Surrogate-model predictions

TaS₂ (0001) [P6₃/mmc]/MgAu (111) [Pm-3m] / ML-estimated r2SCAN+rVV10 / work of separation W_sep 1.6 J m⁻²
Fm-3m Au(100) on Fd-3m Si(100) / ML-estimated r2SCAN+rVV10 (remark: this method failed a lab check: work of separation) / work of separation W_sep 2.5 J m⁻²
BiF₃ (010) [Pnma]/ZnF₂ (110) [P4₂/mnm] / ML-estimated r2SCAN+rVV10 / work of separation W_sep 0.7 J m⁻²
Ta₃B₂ (110) [P4/mbm]/InGaO₃ (0001) [P6₃/mmc] / ML-estimated r2SCAN+rVV10 (remark: this method failed a lab check: work of separation) / work of separation W_sep 3.3 J m⁻²
PtGe (011) [Pnma]/Rb₂Te (111) [Fm-3m] / ML-estimated r2SCAN+rVV10 (remark: this method failed a lab check: work of separation) / work of separation W_sep 0.5 J m⁻²
Ca(001) on YVO4(110) (zircon structure) / ML-estimated r2SCAN+rVV10 (remark: this method failed a lab check: a work of adhesion's change between two substrates) / work of separation W_sep 1.3 J m⁻²
I4/m Hf5Te4(110) on Pm-3m TiRe(100) / ML-estimated r2SCAN+rVV10 / work of separation W_sep 2.7 J m⁻²
BaNbO₃ (100) [Pm-3m]/ZnAl₂O₄ (100) [Fd-3m] / ML-estimated r2SCAN+rVV10 (remark: this method failed a lab check: work of separation) / work of separation W_sep 2.7 J m⁻²
MoB₂ (10-14) [R-3m]/Mo₂GaC (0001) [P6₃/mmc] / ML-estimated r2SCAN+rVV10 / work of separation W_sep 4.9 J m⁻²
Ca (111) [Fm-3m]/Zr₅Al₃C (10-11) [P6₃/mcm] / ML-estimated r2SCAN+rVV10 / work of separation W_sep 1.9 J m⁻²
MoN (10-10) [P6₃mc]/LaAsTe (001) [Pnma] / ML-estimated r2SCAN+rVV10 (remark: this method failed a lab check: work of separation) / work of separation W_sep 1.3 J m⁻²
CdSe (110) [F-43m]/LaYO₃ (100) [Pnma] / ML-estimated r2SCAN+rVV10 / work of separation W_sep 1.1 J m⁻²